Properties predicted by machine learning for real and hypothetical materials

Task: estimate the ML-DFT-r2SCAN result for the (011) facet of lanthanum scandium titanium sulfide La$_2$ScTiS$_6$ (space group #14) (from the bulk band edges).
Answer: ionization potential 4.31 eV

Q: What does ML-DFT-HSE06 give for the (010) surface of FrMgBr4 (space group Pca21) (from the bulk band edges)?
A: The ionization potential is 7.09 eV.

Task: estimate the ML-DFT-HSE06 result for the (101) facet of AlGa$_7$SbAs$_4$P$_3$ (space group #3) (from the bulk band edges).
Answer: ionization potential 5.28 eV

Task: estimate the ML-r²SCAN+U+rVV10 result for the (001) facet of Sr$_2$CoO$_3$Br (space group #129) (from the bulk band edges).
Answer: ionization potential 6.48 eV

Task: estimate the ML-DFT-HSE06 result for the (100) facet of tin plutonium oxide SnPu$_2$O$_4$ (space group #57) (from the bulk band edges).
Answer: ionization potential 4.34 eV

Q: What does ML-r²SCAN+U give for the (012) face of Sn₂GaWO₆ (space group P2₁/c) (from the bulk band edges)?
A: The ionization potential is 5.17 eV.

Task: estimate the ML-DFT-r2SCAN result for the (101) facet of chalcopyrite magnesium germanium diphosphide (from the bulk band edges).
Answer: ionization potential 4.75 eV

Task: estimate the ML-r²SCAN+U result for the (010) facet of double perovskite Ca$_2$CrWO$_6$ (from the bulk band edges).
Answer: ionization potential 4.40 eV

Task: estimate the ML-DFT-r2SCAN result for the (011) surface of Pd(SeO3)2 (space group P21/c) (from the bulk band edges).
Answer: ionization potential 8.18 eV

Q: What does ML-DFT-HSE06 give for the (11$\bar{2}$0) facet of gallium indium fluoride GaInF$_6$ (space group #148) (from the bulk band edges)?
A: The ionization potential is 12.06 eV.

Task: estimate the ML-DFT-HSE06 result for the (102) facet of EuBi$_2$O$_4$Br (space group #123) (from the bulk band edges).
Answer: ionization potential 6.40 eV

Task: estimate the ML-DFT-HSE06 result for the (110) surface of Y3AlO6 (space group Cmc21) (from the bulk band edges).
Answer: ionization potential 6.12 eV

Q: What does ML-r²SCAN+U give for the (100) facet of chromium molybdenum oxide Cr$_2$Mo$_4$O$_{11}$ (space group #14) (from the bulk band edges)?
A: The ionization potential is 5.74 eV.

Q: What does ML-DFT-HSE06 give for the (221) facet of Zr$_7$TiCu$_7$Te$_8$RhO$_8$ (space group #2) (from the bulk band edges)?
A: The ionization potential is 4.36 eV.

Task: estimate the ML-r²SCAN+rVV10 result for the (11$\bar{2}$) facet of Ga$_2$Si$_3$GeAs$_2$ (space group #1) (from the bulk band edges).
Answer: ionization potential 5.09 eV

Task: estimate the ML-r²SCAN+U result for the (110) facet of barium manganese fluoride BaMn$_2$F$_6$ (space group #136) (from the bulk band edges).
Answer: ionization potential 5.97 eV